crystal  symmetry  system  theory  remark  E(0/-1) - E_VBM [eV]
rhombohedral ordered Ga0.25Al1.75O3  R-3  indium at the gallium position (In_{Ga})  ML-DD-RSH-CAM  further charges may be stable  7.9
rhombohedral ZnYAsO  R-3m  carbon at the arsenic position (C_{As})  ML-HSE06 hybrid DFT  further charges may be stable  0.0
Ag3NbS4  P-43m  Fe on Nb's site  ML-r²SCAN+rVV10 with HSE06 band edges  further charges may be stable  1.0
Ba2BiSbO6  R-3  Ba on Bi's site  ML-r²SCAN with HSE06 band edges  further charges may be stable  0.2
tetragonal Li2La2O2TeS  P4mm  nitrogen at the sulfur position (N_{S})  ML-r²SCAN with HSE06 band edges  further charges may be stable  0.8
monoclinic ScVO8Se2  P2_1/c  palladium at the scandium position (Pd_{Sc})  ML-r²SCAN with HSE06 band edges  further charges may be stable  1.9
orthorhombic HgBaSiSe4  Ama2  barium antisite on the mercury site (Ba_{Hg})  ML-HSE06 hybrid DFT  further charges may be stable  2.5
tetragonal BiAl2InSb2  P4/nmm  iron at the indium position (Fe_{In})  ML-HSE06 hybrid DFT  further charges may be stable  0.2
gamma-MnP4  -  carbon at the phosphorus position (C_{P})  ML-r²SCAN with HSE06 band edges  further charges may be stable  0.6
tetragonal Hf3SiO8  I-42m  silicon antisite on the hafnium site (Si_{Hf})  ML-r²SCAN with HSE06 band edges  further charges may be stable  5.1
tetragonal In4SiSb2Te  I-42m  silicon antisite on the antimony site (Si_{Sb})  ML-HSE06 hybrid DFT  further charges may be stable  0.0
cubic Be3MgSe4  P-43m  beryllium antisite on the selenium site (Be_{Se})  ML-r²SCAN with HSE06 band edges  further charges may be stable  2.8
Sn(IO3)4  P-1  Ga on Sn's site  ML-r²SCAN+rVV10 with HSE06 band edges  further charges may be stable  0.8
rhombohedral InScSe2  R3m  iodine at the selenium position (I_{Se})  ML-HSE06 hybrid DFT  further charges may be stable  0.5
double perovskite InBa2SbO6  -  nitrogen at the oxygen position (N_{O})  ML-HSE06 hybrid DFT  further charges may be stable  2.3
monoclinic Al2InAs3  Cc  magnesium at the aluminum position (Mg_{Al})  ML-r²SCAN+rVV10 with HSE06 band edges  further charges may be stable  0.0
monoclinic Y2SiO5  C2/c  oxygen vacancy defect (v_{O})  ML-DD-RSH-CAM  further charges may be stable  7.5
triclinic Ca3Sr2BaSi6P12  P-1  phosphorus vacancy defect (v_{P})  ML-r²SCAN with HSE06 band edges  further charges may be stable  1.4
cubic Bi4Sn3Zr3TeO20  I-43d  nitrogen at the oxygen position (N_{O})  ML-HSE06 hybrid DFT  further charges may be stable  1.1
rhombohedral TaLiS3  R3c  tungsten at the tantalum position (W_{Ta})  ML-DD-RSH-CAM  further charges may be stable  1.7
orthorhombic HgAg2SiS4  Pmn2_1  germanium at the silicon position (Ge_{Si})  ML-HSE06 hybrid DFT  further charges may be stable  1.8
MoS2  R3m  Sb on S's site  ML-r²SCAN+rVV10 with HSE06 band edges  further charges may be stable  0.1
hexagonal MgRbF3  P6_3/mmc  lithium at the magnesium position (Li_{Mg})  ML-DD-RSH-CAM  further charges may be stable  4.1
orthorhombic MgTeSe  Pmn2_1  arsenic at the selenium position (As_{Se})  ML-DD-RSH-CAM  further charges may be stable  0.6
CoAs3  Im-3  Se on As's site  ML-r²SCAN with HSE06 band edges  further charges may be stable  0.3
orthorhombic NbCu3Se2S2  Cmm2  chromium at the niobium position (Cr_{Nb})  ML-HSE06 hybrid DFT  further charges may be stable  1.0
orthorhombic ZnCeCsSe2S  Cmcm  cerium antisite on the sulfur site (Ce_{S})  ML-HSE06 hybrid DFT  further charges may be stable  2.2
rhombohedral PrOF  R-3m  manganese at the praseodymium position (Mn_{Pr})  ML-DD-RSH-CAM  further charges may be stable; 4f levels left out  2.9
orthorhombic Al6ZnSiP8  Imm2  phosphorus vacancy defect (v_{P})  ML-r²SCAN with HSE06 band edges  further charges may be stable  1.6
Ca4Al3GeN6  I-42m  N on Al's site  ML-r²SCAN with HSE06 band edges  further charges may be stable  0.8
cubic AlAs  F-43m  germanium at the arsenic position (Ge_{As})  ML-HSE06 hybrid DFT  further charges may be stable  0.5